Surrogate-model predictions

Ti<sub>2</sub>AlC(0001)/cubic ZnS(110) interface; ML-estimated r2SCAN+rVV10 (remark: this method failed a lab check: work of separation); work of interfacial separation 3 J m-2
LaTe(100)/NbAu<sub>2</sub>(10-10) interface; ML-estimated r2SCAN+rVV10; work of interfacial separation 2.4 J m-2
F-43m ZnS(110) on P-3m1 MgCl2(0001); ML-estimated r2SCAN+rVV10; work of interfacial separation 0.2 J m-2
Pm-3m TbMg(100) on P63/mmc Ti(10-10); ML-estimated r2SCAN+rVV10; work of interfacial separation 2.8 J m-2
PdCoO<sub>2</sub>(01-15)/ZnPtF<sub>6</sub>(01-12) interface; ML-estimated r2SCAN+rVV10 (remark: this method failed a lab check: work of separation); work of interfacial separation 1.2 J m-2
Ti<sub>3</sub>O(10-11)/Al(110) interface; ML-estimated r2SCAN+rVV10; work of interfacial separation 3.8 J m-2
NbRuSb(100)/YNiBi(100) interface; ML-estimated r2SCAN+rVV10; work of interfacial separation 3.3 J m-2
Nb<sub>4</sub>N<sub>5</sub>(001)/AuZn(100) interface; ML-estimated r2SCAN+rVV10; work of interfacial separation 1.9 J m-2
La(111)/ZnO(11−20) stack; ML-estimated r2SCAN+rVV10 (remark: this method failed a lab check: a work of adhesion's change between two substrates); work of separation (WoS) 2.3 J m-2
NbGe<sub>2</sub>(10-11)/CaAgAs(10-10) interface; ML-estimated r2SCAN+rVV10 (remark: this method failed a lab check: work of separation); work of interfacial separation 1.8 J m-2
Pm-3m BaMoO3(100) on P-3m1 CaMg2Sb2(0001); ML-estimated r2SCAN+rVV10 (remark: this method failed a lab check: work of separation); work of interfacial separation 1.5 J m-2
C2/m CoGe(100) on P63/mmc TlInS2(0001); ML-estimated r2SCAN+rVV10 (remark: this method failed a lab check: work of separation); work of interfacial separation 0.8 J m-2
I4/mmm Sr2TiO4(001) on P-4m2 Ga2AsP(100) [zincblende (110)]; ML-estimated r2SCAN+rVV10; work of interfacial separation 0.9 J m-2
Sr(10-10)/MoGe<sub>2</sub>(001) interface; ML-estimated r2SCAN+rVV10; work of interfacial separation 2.3 J m-2
Y<sub>5</sub>Ge<sub>3</sub>(0001)/SrMg<sub>2</sub>Sb<sub>2</sub>(0001) interface; ML-estimated r2SCAN+rVV10 (remark: this method failed a lab check: work of separation); work of interfacial separation 2.1 J m-2
I-42d CuGaSe2(101) on Pnma LaLuO3(001); ML-estimated r2SCAN+rVV10; work of interfacial separation 1.2 J m-2
CsF(100)/rhombohedral MoS<sub>2</sub>(0001) interface; ML-estimated r2SCAN+rVV10; work of interfacial separation 0.2 J m-2
CoPt(100)/Y<sub>3</sub>Ge<sub>5</sub>(001) interface; ML-estimated r2SCAN+rVV10; work of interfacial separation 3.3 J m-2
Fm-3m Al(110) on I4/mmm WSi2(101); ML-estimated r2SCAN+rVV10; work of interfacial separation 2.2 J m-2
Li<sub>2</sub>S(111)/MgPSe<sub>3</sub>(0001) interface; ML-estimated r2SCAN+rVV10; work of interfacial separation 0.2 J m-2
ScPtSb(110)/KF(100) interface; ML-estimated r2SCAN+rVV10; work of interfacial separation 0.6 J m-2
P4_2/mcm silver hexafluorotantalate (001) grown on P6_3/mmc barium nickelate (11-20); ML-estimated r2SCAN+rVV10; work of interfacial separation 1 J m-2
Nb<sub>2</sub>B<sub>3</sub>(010)/NiSi(001) interface; ML-estimated r2SCAN+rVV10; work of interfacial separation 4 J m-2
TaMoN(001)/SrS(100) interface; ML-estimated r2SCAN+rVV10 (remark: this method failed a lab check: work of separation); work of interfacial separation 0.9 J m-2
AgMg(110)/B-ended Mo<sub>2</sub>B(001) stack; ML-estimated r2SCAN+rVV10 (remark: this method has passed no lab check, and failed one on pairs that react); work of separation (WoS) 2.7 J m-2
Bi<sub>2</sub>Al<sub>4</sub>O<sub>9</sub>(001)/SrO<sub>2</sub>(001) interface; ML-estimated r2SCAN+rVV10; work of interfacial separation 0.5 J m-2
Ta<sub>2</sub>Si(101)/CoAl(100) interface; ML-estimated r2SCAN+rVV10; work of interfacial separation 5.5 J m-2
Fd-3m LiGa(111) on Pnnm CuSe2(010); ML-estimated r2SCAN+rVV10; work of interfacial separation 1.7 J m-2
Pm-3m MgPd(100) on P2/c ScTaO4(110); ML-estimated r2SCAN+rVV10 (remark: this method failed a lab check: work of separation); work of interfacial separation 1 J m-2
P63/mmc Hf2S(10-12) on P4/mcc NbTe4(100); ML-estimated r2SCAN+rVV10; work of interfacial separation 2.4 J m-2
RhSi(110)/Er(0001) interface; ML-estimated r2SCAN+rVV10; work of interfacial separation 3.7 J m-2
R-3m Y2C(0001) on Imma BaPbO3(110); ML-estimated r2SCAN+rVV10 (remark: this method failed a lab check: work of separation); work of interfacial separation 4.7 J m-2